Estimates for ideal, clean interfaces

| compound | functional | remark | result |
|---|---|---|---|
| film of P4/mbm RbAlF$_{4}$(100) on C2/c BiVO$_{4}$(11$\bar{1}$) | estimated r²SCAN+rVV10 | - | work of separation (WoS) 0.57 J m-2 |
| film of P4/nmm BiOBr(001) on Cmme Pb$_{2}$OClF(111) | estimated r²SCAN+rVV10 | - | work of separation (WoS) 0.24 J m-2 |
| film of P6$_{3}$/mmc Cd(10$\bar{1}$0) on Pnma SrHfO$_{3}$(001) | estimated r²SCAN+rVV10 | this method failed a lab check: work of separation | work of separation (WoS) 0.65 J m-2 |
| film of Pnma Ni$_{2}$Ge(100) on P$\bar{6}$2m TaN(10$\bar{1}$1) | estimated r²SCAN+rVV10 | - | work of separation (WoS) 2.7 J m-2 |
| film of I$\bar{4}$2d MgGeAs$_{2}$(100) on I$\bar{4}$2m Cu$_{2}$CdSiTe$_{4}$(103) | estimated r²SCAN+rVV10 | - | work of separation (WoS) 0.73 J m-2 |
| film of Pm$\bar{3}$m Ti$_{3}$AlN(110) on P4$_{1}$32 Ta$_{3}$Al$_{2}$C(110) | estimated r²SCAN+rVV10 | - | work of separation (WoS) 4.3 J m-2 |
| film of Pm$\bar{3}$m NdHg(100) on P$\bar{4}$m2 CdZnTe$_{2}$(001) [zincblende (100)] | estimated r²SCAN+rVV10 | this method failed a lab check: work of separation | work of separation (WoS) 1.65 J m-2 |
| film of F$\bar{4}$3m InP(110) on P2$_{1}$/m TiS$_{3}$(001) | estimated r²SCAN+rVV10 | - | work of separation (WoS) 0.27 J m-2 |
| film of I4/mmm TiAl$_{3}$(001) on Fd$\bar{3}$m LaRu$_{2}$(100) | estimated r²SCAN+rVV10 | - | work of separation (WoS) 3.94 J m-2 |
| Fd-3m NdPt2(110) on P42/mnm MoO2(100) | estimated r²SCAN+rVV10 | - | work of separation (WoS) 2.22 J m-2 |
| film of Pnma HfSi(001) on P4$_{1}$2$_{1}$2 TeO$_{2}$(110) | estimated r²SCAN+rVV10 | this method failed a lab check: work of separation | work of separation (WoS) 2.03 J m-2 |
| film of Fm$\bar{3}$m PbTe(110) on P4$_{2}$/nmc ZrO$_{2}$(100) | estimated r²SCAN+rVV10 | - | work of separation (WoS) 0.64 J m-2 |
| I4/mcm Mo2B(101) on I41/amd WB(001) | estimated r²SCAN+rVV10 | - | work of separation (WoS) 4.7 J m-2 |
| film of I$\bar{4}$2d CaGeN$_{2}$(110) on F$\bar{4}$3m AlAs(110) | estimated r²SCAN+rVV10 | - | work of separation (WoS) 1.04 J m-2 |
| film of C2/m TaSb$_{2}$(20$\bar{1}$) on P2$_{1}$/m HfSe$_{3}$(001) | estimated r²SCAN+rVV10 | this method failed a lab check: work of separation | work of separation (WoS) 0.37 J m-2 |
| film of Pm$\bar{3}$m HoMg(100) on I4/mmm Tb$_{2}$O$_{2}$Te(102) | estimated r²SCAN+rVV10 | this method failed a lab check: work of separation | work of separation (WoS) 1.74 J m-2 |
| film of Pmmn TaNi$_{3}$(100) on R$\bar{3}$m PtCoO$_{2}$(0001) | estimated r²SCAN+rVV10 | - | work of separation (WoS) 6.19 J m-2 |
| film of Pm$\bar{3}$m TbZn(110) on Fm$\bar{3}$m PtSn$_{2}$(111) | estimated r²SCAN+rVV10 | - | work of separation (WoS) 1.83 J m-2 |
| Ba(110) on LaScO3(001) (orthorhombic perovskite structure) | estimated r²SCAN+rVV10 | this method failed a lab check: a work of adhesion's change between two substrates | interfacial cleavage energy 0.8 J m-2 |
| film of Cmcm Nb$_{2}$B$_{3}$(010) on R$\bar{3}$m MgAl$_{2}$Se$_{4}$(0001) | estimated r²SCAN+rVV10 | this method failed a lab check: work of separation | work of separation (WoS) 1.13 J m-2 |
| film of R$\bar{3}$m RbLaO$_{2}$(0001) on I4/mmm Cs$_{2}$HgO$_{2}$(110) | estimated r²SCAN+rVV10 | - | work of separation (WoS) 0.26 J m-2 |
| Im-3m Ta(100) on Fm-3m NiSi2(111) | estimated r²SCAN+rVV10 | - | work of separation (WoS) 4.16 J m-2 |
| film of Fm$\bar{3}$m Cs$_{2}$SnCl$_{6}$(111) on P$\bar{6}$m2 GaSe(0001) | estimated r²SCAN+rVV10 | - | work of separation (WoS) 0.24 J m-2 |
| film of I4/mcm Ir$_{3}$Si(110) on Fm$\bar{3}$m InTe(111) | estimated r²SCAN+rVV10 | - | work of separation (WoS) 2.51 J m-2 |
| CaZrO$_{3}$(001)–CoAl(110) interface | estimated r²SCAN+rVV10 | this method failed a lab check: a work of adhesion's change between two substrates | interfacial cleavage energy 1.39 J m-2 |
| Pnma CoB(210) on Pm-3m VRh3(110) | estimated r²SCAN+rVV10 | - | work of separation (WoS) 4.65 J m-2 |
| film of Fm$\bar{3}$m TaN(100) on Pnma YScO$_{3}$(001) | estimated r²SCAN+rVV10 | this method failed a lab check: work of separation | work of separation (WoS) 2.47 J m-2 |
| film of P6$_{3}$/mmc Mo$_{2}$GaC(0001) on P$\bar{3}$m1 CaMg$_{2}$As$_{2}$(0001) | estimated r²SCAN+rVV10 | this method failed a lab check: work of separation | work of separation (WoS) 2 J m-2 |
| film of P6/mmm YB$_{2}$(11$\bar{2}$0) on I$\bar{4}$2m Zr$_{3}$GeO$_{8}$(101) | estimated r²SCAN+rVV10 | this method failed a lab check: work of separation | work of separation (WoS) 2.79 J m-2 |
| P6/mmm TiB2(10-12) on Pm-3n Cr3Si(110) | estimated r²SCAN+rVV10 | - | work of separation (WoS) 5.36 J m-2 |
| BaO(001)–Li(110) interface | estimated r²SCAN+rVV10 | this method failed a lab check: a work of adhesion's change between two substrates | interfacial cleavage energy 0.81 J m-2 |
| film of I4$_{1}$md TaAs(103) on Pnma Cr$_{3}$C$_{2}$(001) | estimated r²SCAN+rVV10 | - | work of separation (WoS) 3.23 J m-2 |